Within ML-DFT (r2SCAN), Nb4CN4 (I4/m, tetragonal) is found to have an elastic shear modulus of 163 GPa.
Ca3Y2ScTe6 (P3m1, trigonal) was studied in ML-DFT (r2SCAN), where its elastic shear modulus equals 29.5 GPa.